These calculated values have been blurred a little, so none is exact

Calculations on a Li interstitial beside a Li_Zn substitution in wurtzite ZnO (space group P63mc) with approximate HSE06 (remark: Li_Zn probably holds its hole too weakly here) yield a pair binding energy for a Fermi level at the conduction band's bottom of 0.55 eV.
Calculations on the H_i defect with a single Si vacancy as its nearest neighbour in zinc-blende SiC with approximate HSE06 (remark: v_Si–H_i can rearrange into a lower defect; v_Si can rearrange into a lower defect) yield a binding energy, neutral complex from neutral partners of 4.77 eV.
Calculations on a complex of N on the O site and Si at a Hf site in monoclinic HfO2 with approximate HSE06 (remark: some electrons of N_O–Si_Hf(-3) may be the host's own; some electrons of Si_Hf(-2) may be the host's own) yield a pair binding energy at total charge -3 of -0.59 eV.
Calculations on a vacancy of O next to a vacancy of O in α-Al2O3 with approximate HSE06 yield a fixed-charge binding energy for v_O(0) + v_O(0) → v_O–v_O(0) of 0.45 eV.
Calculations on the N_O-N_O pair in HfZrO4 (space group Pc) (an ordered alloy) with approximate HSE06 yield a binding energy (positive if they attract) (Fermi level at mid-gap) of -0.08 eV.
With approximate HSE06, we obtain for substitutional Au on the Si site next to substitutional Te on the Si site in diamond cubic Si a binding energy with the Fermi level at the conduction band's bottom of 2.1 eV.
Calculations on a vacant O site adjacent to a vacant O site in A-La2O3 with approximate HSE06 yield a defect-pair binding energy for v_O(-2) + v_O(0) → v_O–v_O(-2) of 0.53 eV.
Calculations on the P_Si substitutional defect next to F at a site normally held by O in α-quartz SiO2 (space group P3221) with approximate HSE06 (remark: the host may rearrange around F_O(0)) yield a neutral complex dissociation energy of 5.04 eV.
With approximate HSE06, we obtain for Zn substituting for In and the Al-on-In substitution on neighbouring sites in bixbyite In2O3 a binding energy (attraction positive) for Al_In(0) + Zn_In(0) → Al_In–Zn_In(0) of 0.09 eV.
With approximate HSE06, we obtain for an interstitial Li atom immediately neighbouring the In-on-Ga substitution in wurtzite GaN (space group P63mc) a reaction energy gain for In_Ga(0) + Li_i(+1) → In_Ga–Li_i(+1) of 0.12 eV.
Calculations on titanium in place of one gallium atom beside a Si_Ga substitution in beta-Ga2O3 with approximate HSE06 yield a binding energy (positive if they attract) (Si_Ga(+1) + Ti_Ga(0) → Si_Ga–Ti_Ga(+1)) of 0.11 eV.
Calculations on carbon on the nitrogen site paired with a vacancy on the nitrogen site in orthorhombic Si2N2O with approximate HSE06 (remark: C_N–v_N can rearrange into a lower defect; v_N can rearrange into a lower defect) yield a binding energy for C_N(+1) + v_N(+1) → C_N–v_N(+2) of 0.73 eV.